ML estimates for possibly hypothetical materials (not first-principles results):

[ML-r2SCAN meta-GGA] amorphous Nb0.52Ta0.41Si0.07O2.465 (remark: a learned potential made the glass): static dielectric constant = 19.5
[ML-r2SCAN meta-GGA] TaC on ZnS(110): interface energy = 0.77 J/m²
[ML-r2SCAN meta-GGA] Hf2Ti3Be3Ru5W2 (Pnma, No. 62), neutral Va_Ti defect, Ti-rich regime: defect formation energy = 3.27 eV
[ML-r2SCAN+rVV10] amorphous Ga0.15B0.1N0.4H0.35 (2.708 g/cm3) (remark: a learned potential made the glass): formation energy = -0.40 eV/atom
[ML-HSE06 hybrid DFT] SiSeS4 (C2/m, No. 12): predicted band gap = 1.40 eV
[ML-r2SCAN meta-GGA] ZrCo2Si2(101) surface (I4/mmm, No. 139): work function = 4.11 eV
[ML-r2SCAN meta-GGA] Er3OS2F3 (Cc, No. 9): hole mass = 0.99 m_e
[ML-HSE06 hybrid DFT] Ba2ZnP2 (I4/mmm): predicted band gap = 1.03 eV
[ML-r2SCAN meta-GGA] ruthenium containing dissolved tantalum at 800 kelvin: free energy of segregation to grain boundaries = -0.25 eV
[ML-HSE06 + SOC] Al0.8125Ga0.1875As0.75P0.25/Al0.1875Ga0.8125As0.75P0.25 heterostructure (substrate: GaAs(001)) (remark: this method failed a lab check): electron barrier from the first layer into the second = 0.18 eV
[ML-r2SCAN+rVV10 with HSE06 band edges] Co(0001) on Sr2TiO4(001) (K2NiF4 structure): electron barrier = 0.50 eV
[ML-r2SCAN meta-GGA] Mn2RhSb (I-4m2): shear modulus = 47.0 GPa
[ML-r2SCAN+rVV10] monolayer SnS contacted by TiTe2: unrelaxed work of separation = 0.33 J/m²
[ML-r2SCAN meta-GGA] LaLu8AsAuO12 (C2/c, No. 15): static permittivity = 19.3
[ML-r2SCAN+rVV10 with HSE06 band edges] Ta2Si(101)/BaAl2O4(0001) interface (remark: this method failed a lab check): electron barrier = 1.21 eV
[ML-r2SCAN+rVV10] Sr2Ru2O7(110) surface (Fd-3m, No. 227): ionization potential = 4.54 eV
[ML-r2SCAN+rVV10 with HSE06 band edges] Cu3VTe4 (P-43m), Br on Te's site (remark: further charges may be stable): transition level above valence band (+1/0) = 0.36 eV
[ML-r2SCAN+rVV10] amorphous As36Sb27Se37 (remark: a learned potential made the glass): density = 5.11 g/cm³
[ML-HSE06 hybrid DFT] Ca5NbSb2PO15 (P-6c2, No. 188): electronic permittivity = 3.36
[ML-RPBE] Au15Ge4(332) surface (I-43d, No. 220): adsorption energy of H by RPBE = 0.12 eV
[ML-HSE06 hybrid DFT] Mn3FeCu3F21 (P-1, No. 2): electronic permittivity = 2.88
[ML-r2SCAN meta-GGA] Si(111) with a RuGa overlayer, with segregated Al: interface energy = -0.12 J/m²
[ML-r2SCAN meta-GGA] Ni3SnO5(100) surface (P21/m, No. 11): ionization potential = 5.29 eV
[ML-r2SCAN+rVV10] amorphous Si0.35La0.34Zr0.18Hf0.13O1.83 (remark: a learned potential made the glass): Young's modulus = 90 GPa